Estimated by a model fitted to DFT

When RuO2 (100) covered by CuZn (110) is calculated with ML-estimated r2SCAN+rVV10 (remark: this method has passed no lab check, and failed one on pairs that react), the work of separation is 1.93 J/m².
We ran ML-estimated r2SCAN+rVV10 on monoclinic BiVO4 (010) covered by tetragonal KAlF4 (001) and found that its work of separation is 0.27 J/m².
We ran ML-estimated r2SCAN+rVV10 on tetragonal ScVO4 (110) covered by cubic Nb (110) (remark: this method failed a lab check: work of separation) and found that its work of separation is 2.28 J/m².
When SiO2 (101) (I-42d) covered by cubic Au (111) is calculated with ML-estimated r2SCAN+rVV10 (remark: this method failed a lab check: work of separation), the work of separation is 1.51 J/m².
We ran ML-estimated r2SCAN+rVV10 on Fm-3m Th(111) on I4/mmm Mn2Au(110) and found that its work of separation is 2.62 J/m².
We ran ML-estimated r2SCAN+rVV10 on tetragonal PbTiO3 (100) covered by hexagonal Pt2Si3 (10-10) (remark: this method failed a lab check: work of separation) and found that its work of separation is 1.25 J/m².
When I4/mcm Co2B(101) on Pm-3m CoAl(110) is calculated with ML-estimated r2SCAN+rVV10, the work of separation is 4.37 J/m².
We ran ML-estimated r2SCAN+rVV10 on orthorhombic Y4C5 (110) covered by cubic Cu (111) and found that its work of separation is 2.29 J/m².
We ran ML-estimated r2SCAN+rVV10 on hexagonal YCu5 (10-10) covered by cubic SmRh (110) and found that its work of separation is 2.86 J/m².
We ran ML-estimated r2SCAN+rVV10 on Mg-terminated KMgF3 (001) covered by Pd (111) (remark: this method failed a lab check: a work of adhesion's change between two substrates) and found that its work of separation is 0.62 J/m².
When orthorhombic GdAlO3 (001) covered by hexagonal Tm (10-10) is calculated with ML-estimated r2SCAN+rVV10 (remark: this method failed a lab check: work of separation), the work of separation is 2.4 J/m².
When trigonal GaPO4 (0001) covered by cubic Cu (111) is calculated with ML-estimated r2SCAN+rVV10 (remark: this method failed a lab check: work of separation), the work of separation is 1.55 J/m².
When orthorhombic YAlO3 (100) covered by cubic VH2 (110) is calculated with ML-estimated r2SCAN+rVV10 (remark: this method failed a lab check: work of separation), the work of separation is 1.76 J/m².
We ran ML-estimated r2SCAN+rVV10 on Fd-3m NdMg2(111) on Pm-3m ZrRu(100) and found that its work of separation is 3.62 J/m².
We ran ML-estimated r2SCAN+rVV10 on tetragonal Pd4S (001) covered by cubic Cu3Au (100) and found that its work of separation is 3.8 J/m².
We ran ML-estimated r2SCAN+rVV10 on cubic MgCu2 (100) covered by tetragonal NbAs (103) and found that its work of separation is 2.21 J/m².
When trigonal SrSb2O6 (11-20) covered by hexagonal LiO (0001) is calculated with ML-estimated r2SCAN+rVV10, the work of separation is 1.03 J/m².
We ran ML-estimated r2SCAN+rVV10 on Ir(111) on KCl(110) (rock salt structure) (remark: this method failed a lab check: a work of adhesion's change between two substrates) and found that its work of separation is 0.55 J/m².
When hexagonal Zr3Al3C5 (0001) covered by cubic Ni (111) is calculated with ML-estimated r2SCAN+rVV10, the work of separation is 3.71 J/m².
We ran ML-estimated r2SCAN+rVV10 on Fm-3m Ac(110) on Pmn21 TaIrTe4(001) and found that its work of separation is 1.23 J/m².
When trigonal HfS2 (0001) covered by tetragonal Ta2Ni (110) is calculated with ML-estimated r2SCAN+rVV10 (remark: this method failed a lab check: work of separation), the work of separation is 2.09 J/m².
We ran ML-estimated r2SCAN+rVV10 on P63/mmc NiSb(0001) on Pm-3m CuAu3(100) and found that its work of separation is 2.99 J/m².
We ran ML-estimated r2SCAN+rVV10 on hexagonal CuI (10-10) covered by orthorhombic Cu3Al (021) (remark: this method failed a lab check: work of separation) and found that its work of separation is 1.07 J/m².
We ran ML-estimated r2SCAN+rVV10 on P6/mmm LaCu2(0001) on Im-3m Fe(110) and found that its work of separation is 2.93 J/m².
When hexagonal Ti2GaC (0001) covered by hexagonal ZrNi3 (0001) is calculated with ML-estimated r2SCAN+rVV10, the work of separation is 4.56 J/m².
We ran ML-estimated r2SCAN+rVV10 on Ta(110) on In2O3(0001) (corundum structure) (remark: this method failed a lab check: a work of adhesion's change between two substrates) and found that its work of separation is 3.63 J/m².
When orthorhombic BaSiN2 (010) covered by hexagonal ZrB2 (0001) is calculated with ML-estimated r2SCAN+rVV10 (remark: this method failed a lab check: work of separation), the work of separation is 1.03 J/m².
When cubic SrS (100) covered by orthorhombic BiInO3 (110) is calculated with ML-estimated r2SCAN+rVV10, the work of separation is 0.82 J/m².
We ran ML-estimated r2SCAN+rVV10 on InSe (0001) (P-6m2) covered by cubic Al (111) (remark: this method failed a lab check: work of separation) and found that its work of separation is 0.37 J/m².
When tetragonal Ca4Bi2O (001) covered by tetragonal Ti5Si4 (101) is calculated with ML-estimated r2SCAN+rVV10 (remark: this method failed a lab check: work of separation), the work of separation is 1.16 J/m².
When tetragonal In (001) covered by hexagonal Lu (10-11) is calculated with ML-estimated r2SCAN+rVV10, the work of separation is 2.45 J/m².
We ran ML-estimated r2SCAN+rVV10 on tetragonal CaHCl (001) covered by monoclinic Gd3BiO3 (100) and found that its work of separation is 0.47 J/m².